Estimated by a model fitted to DFT

Within surrogate r2SCAN+rVV10, the tetragonal Ta3B2(111)/tetragonal diplatinum silicide (100) interface is found to have an interfacial work of separation of 4.1 J m-2.
Within surrogate r2SCAN+rVV10, the hexagonal samarium(0001)/trigonal BaMg2As2(0001) interface (remark: this method failed a lab check: work of separation) is found to have an interfacial work of separation of 1.3 J m-2.
Within surrogate r2SCAN+rVV10, the face-centered cubic aluminum(111)/hexagonal Sc5Ge3(10-10) interface is found to have an interfacial work of separation of 2.4 J m-2.
the face-centered cubic gold(100)/hexagonal tungsten carbide (11-20) interface was studied in surrogate r2SCAN+rVV10, where its interfacial work of separation equals 3.3 J m-2.
Within surrogate r2SCAN+rVV10, the WC-type zirconium monotelluride (10-10)/fcc copper(111) interface is found to have an interfacial work of separation of 1.2 J m-2.
the rhombohedral LiPb(11-20)/cubic Sc3InN(110) interface was studied in surrogate r2SCAN+rVV10, where its interfacial work of separation equals 1.5 J m-2.
Within surrogate r2SCAN+rVV10, I4/mmm Y2BiO2(101) on I4/mmm TiGa3(101) is found to have an interfacial work of separation of 1.5 J m-2.
Within surrogate r2SCAN+rVV10, the orthorhombic copper diselenide (010)/face-centered cubic gold(111) interface is found to have an interfacial work of separation of 1 J m-2.
P6/mmm NbAu2(10-11) on Fm-3m Rb2O(111) was studied in surrogate r2SCAN+rVV10 (remark: this method failed a lab check: work of separation), where its interfacial work of separation equals 0.7 J m-2.
Within surrogate r2SCAN+rVV10, the cubic LaPt2(100)/orthorhombic tungsten diphosphide (021) interface is found to have an interfacial work of separation of 2.8 J m-2.
Within surrogate r2SCAN+rVV10, the cubic cobalt disilicide (111)/orthorhombic germanium selenide (100) interface (remark: this method failed a lab check: work of separation) is found to have an interfacial work of separation of 0.7 J m-2.
CuZn(110) on InTaO4(010) (wolframite structure) was studied in surrogate r2SCAN+rVV10 (remark: this method failed a lab check: a work of adhesion's change between two substrates), where its interfacial work of separation equals 1.4 J m-2.